| Formula | Space group | Theory | Result |
|---|---|---|---|
| Na2MgMn2FeF10 | #11 | ML-r2SCAN+U | mh* along c 19 mₑ |
| MnNB2 | #31 | ML-DFT (PBEsol) | Fermi-level spin polarization magnitude 4 % |
| Ca6MnO8 | #225 | ML-r2SCAN+U | lattice vibrational free energy at 298 K 38 meV/atom |
| Y3AuZn2 | #123 | ML-r2SCAN meta-GGA | Im ε_inter at ħω = 1.25 eV 20 |